Formula  Space group  System  Theory  Remark  Result
rhombohedral TiVP3O12  R3c, #161  vacancy-mediated O self-diffusion, ion charge: -2, path: the easiest  ML-HSE06 on a learned potential's paths  -  diffusion energy barrier 0.77 eV
Cd5TeS4  I-4m2  Rh on Cd's site  ML-HSE  further charges may be stable  acceptor level (0/1-) above Ev 1.29 eV
rhombohedral Ga8C3N4  R-3m, #166  -  ML-r²SCAN  without LO-TO splitting  top zone-centre optical mode 816 cm-1
tetragonal FeRbSe2  I-42d, #122  Li at the Se position  ML-HSE  further charges may be stable  acceptor level (0/1-) above Ev 1.76 eV
glassy hafnium yttrium silicon oxynitride (Y/(Hf+Y+Si) = 0.31, Si/(Hf+Y+Si) = 0.08, N/(N+O) = 0.05)  -  -  ML-r²SCAN  a learned potential made the glass  total dielectric constant (electronic + ionic) 18.3
rhombohedral NiBeO3  R-3, #148  -  ML-r2SCAN+U  -  conduction-band effective mass 3.0 m₀
monoclinic BaAs2Se4  Cc, #9  -  ML-r2SCAN+rVV10  -  enthalpy of formation -0.77 eV per atom
orthorhombic ordered AlSb0.25P0.75  Amm2, #38  -  ML-r²SCAN  -  ion-clamped dielectric constant (r²SCAN) 8.2